# Predictions of a model fitted to DFT

The (0 0 1) facet of Rb4GeP4Sb12 (P-4m2) (from the bulk band edges) was studied in ML-r²SCAN+rVV10, where its valence band maximum below the vacuum level equals 3.69 eV.
Within ML-HSE06 hybrid DFT, the (0 1 0) facet of Zn2Mg2SrNa2Sb2P2 (P1) (from the bulk band edges) is found to have a valence band maximum below the vacuum level of 3.53 eV.
Within ML-r²SCAN+rVV10, the (1 0 0) facet of PtICl (P-1) (from the bulk band edges) is found to have a valence band maximum below the vacuum level of 5.92 eV.
Within ML-r2SCAN meta-GGA, the (121) surface of Li2SiB12C (Ima2) (from the bulk band edges) is found to have a valence band maximum below the vacuum level of 5.38 eV.
The (10-12) surface of SrZn2As2 (P-3m1) (from the bulk band edges) was studied in ML-HSE06 hybrid DFT, where its valence band maximum below the vacuum level equals 4.00 eV.
The (010) surface of SrCu6Ni2F18 (P-1) (from the bulk band edges) was studied in ML-r2SCAN meta-GGA, where its valence band maximum below the vacuum level equals 6.95 eV.
The (0 1 0) facet of VAsO4 (Pnna) (from the bulk band edges) was studied in ML-r2SCAN meta-GGA, where its valence band maximum below the vacuum level equals 6.91 eV.
Within ML-HSE06 hybrid DFT, the (3 1 0) facet of ScAsO3 (C2/c) (from the bulk band edges) is found to have a valence band maximum below the vacuum level of 6.99 eV.
The (1 1 -3) facet of ZrSn7O16 (P-1) (from the bulk band edges) was studied in ML-r2SCAN meta-GGA, where its valence band maximum below the vacuum level equals 8.00 eV.
The (10-11) facet of Ga2CaP2 (P3_221) (from the bulk band edges) was studied in ML-r2SCAN meta-GGA, where its valence band maximum below the vacuum level equals 3.69 eV.
Within ML-HSE06 hybrid DFT, the (3 3 1) facet of SnSrSe2 (Fd-3m) (from the bulk band edges) is found to have a valence band maximum below the vacuum level of 4.33 eV.
Within ML-HSE06 hybrid DFT, the (1 1 4) facet of AgHfAsO (P4/nmm) (from the bulk band edges) is found to have a valence band maximum below the vacuum level of 4.50 eV.
Within ML-r2SCAN meta-GGA, the (1 1 2) facet of ScGeTaN4 (P4_1) (from the bulk band edges) is found to have a valence band maximum below the vacuum level of 5.15 eV.
The (1 1 3) facet of CdBeS2 (P-4m2) (from the bulk band edges) was studied in ML-r2SCAN meta-GGA, where its valence band maximum below the vacuum level equals 6.20 eV.
The (1 3 1) facet of SnHf2O6 (C2/m) (from the bulk band edges) was studied in ML-r2SCAN meta-GGA, where its valence band maximum below the vacuum level equals 7.48 eV.
The (1 0 0) facet of SrInO4 (C2) (from the bulk band edges) was studied in ML-HSE06 hybrid DFT, where its valence band maximum below the vacuum level equals 6.27 eV.
The (0 4 1) facet of In2TlP3S12 (C2) (from the bulk band edges) was studied in ML-r²SCAN+rVV10, where its valence band maximum below the vacuum level equals 6.40 eV.
The (0 1 0) facet of cesium oxalate (Cs2C2O4) (Pbam) (from the bulk band edges) was studied in ML-HSE06 hybrid DFT, where its valence band maximum below the vacuum level equals 5.78 eV.
The (1 1 2) facet of CdK2GeS4 (I-42m) (from the bulk band edges) was studied in ML-HSE06 hybrid DFT, where its valence band maximum below the vacuum level equals 6.13 eV.
Within ML-HSE06 hybrid DFT, the (111) surface of Na2Sr6Mn3Nb2Mo3O24 (Fm-3m) (from the bulk band edges) is found to have a valence band maximum below the vacuum level of 4.09 eV.
The (1 0 3) facet of MgCa2N2 (I4/mmm) (from the bulk band edges) was studied in ML-r2SCAN meta-GGA, where its valence band maximum below the vacuum level equals 2.93 eV.
The (11-21) facet of NiIBr (P6_3mc) (from the bulk band edges) was studied in ML-r²SCAN+U+rVV10, where its valence band maximum below the vacuum level equals 6.48 eV.
The (0 1 0) facet of AlAs3O9 (P2_1/c) (from the bulk band edges) was studied in ML-r2SCAN meta-GGA, where its valence band maximum below the vacuum level equals 9.90 eV.
Within ML-r2SCAN meta-GGA, the (1 0 1) facet of IrNdO3 (Pnma) (from the bulk band edges) (remark: 4f levels left out) is found to have a valence band maximum below the vacuum level of 3.85 eV.